{"compound": "orthorhombic Sb4Se3S3", "space_group": "Pmc21", "system": "single S ↔ Se site swap, charge: 0", "method": "ML-r2SCAN+rVV10", "energy to exchange two nearby atoms [eV]": -0.03}
{"compound": "Sr11Mg2Si10", "space_group": "C2/m", "system": "Mg and Sr on each other's sites, charge: 0", "method": "ML-r2SCAN", "energy to exchange two nearby atoms [eV]": 1.11}